Estimated by a model fitted to DFT

Within ML-predicted hybrid DFT (HSE06), Ba on C's site next to a vacancy of Si in 4H-SiC (space group P63mc) is found to have a binding energy (isolated defects minus complex) for E_F at the VBM of 5.51 eV.